crystal & space group & method & phonon contribution to the Helmholtz free energy (T = 100 K) [meV per atom] \\
\hline
Al7 C9 Cs2 Mn7 & Pnma, orthorhombic & ML-r2SCAN & 66.3 \\
NaV(SO4)2 & C2/m & ML-r²SCAN+U & 90.1 \\
Fe1 Ga9 Si5 Zr3 & P$\bar{6}$2m, hexagonal & ML-r2SCAN & 31.5 \\
Fe3 Ga2 Li1 Se8 & P4$_2$/nnm, tetragonal & ML-r2SCAN & 25.2 \\
Ba3 Cu1 Ir1 O6 & C2/c, monoclinic & ML-r2SCAN & 46.9 \\
Ag6 Cl12 Mg1 & R$\bar{3}$, rhombohedral & ML-r2SCAN & 18.0 \\
Pr2 Te7 V2 & Fd$\bar{3}$m, cubic & ML-r²SCAN+U & 11.7 \\
Cs3 I5 Mg1 & I4/mcm, tetragonal & ML-r²SCAN+U+rVV10 & -1.6 \\
Na1 Sc1 Se2 & P3m1, trigonal & ML-r2SCAN & 23.5 \\
C3 Se2 Ti5 & R$\bar{3}$m, rhombohedral & ML-r2SCAN & 61.3 \\
Fe2GaO4 & Fd-3m & ML-r²SCAN+U & 63.6 \\
Au1 Rh1 Sn1 & I4/mmm, tetragonal & ML-r2SCAN & 14.3 \\